These calculated values have been blurred a little, so none is exact

approximate hybrid DFT (HSE06) predicts that O on C's site next to O on C's site in 4H-SiC (P63mc) (remark: O_C–O_C(+4) may not be converged) has a transition level above valence band (+4/+2) of 0.91 eV.

approximate hybrid DFT (HSE06) predicts that a complex of Si at the Al position and Ge at the Al position in sapphire (Al<sub>2</sub>O<sub>3</sub>) has a transition level above valence band (+2/0) of 5.18 eV.